Estimated by a model fitted to DFT

P42/mnm Ti2N(110) on I4/mmm TiAl3(101)
functional: ML-estimated r2SCAN+rVV10
W_sep: 3.77 J/m²

HoN(100) on a DyNiSb(110) substrate
functional: ML-estimated r2SCAN+rVV10
W_sep: 1.24 J/m²

Fm-3m Co2MnGa(110) on P-6m2 MoP(10-10)
functional: ML-estimated r2SCAN+rVV10
W_sep: 3.53 J/m²

CuAu(101) on rutile-type SiO2(100)
functional: ML-estimated r2SCAN+rVV10
remark: this method failed a lab check: a work of adhesion's change between two substrates
W_sep: 0.44 J/m²

Sb(0001) on Sn-terminated Ti2SnC(0001)
functional: ML-estimated r2SCAN+rVV10
remark: this method has passed no lab check, and failed one on pairs that react
W_sep: 0.63 J/m²

P63mc MoN(11-20) on Pm-3n V3Si(111)
functional: ML-estimated r2SCAN+rVV10
W_sep: 4.61 J/m²

P63/mmc Ti2GaN(0001) on P42/mnm CoGa3(111)
functional: ML-estimated r2SCAN+rVV10
W_sep: 4.05 J/m²

LaGaO3(100) on a CuBSe2(101) substrate
functional: ML-estimated r2SCAN+rVV10
W_sep: 1.18 J/m²